A fitted model's guesses for possibly hypothetical materials (not first-principles results)

crystal, symmetry, system, functional, BEEF-vdW hydrogen adsorption energy E_ads [eV]
LuTh₂GeIr₄, "Amm2, No. 38", (013) facet, "ML-BEEF-vdW, on RPBE's structures", -0.6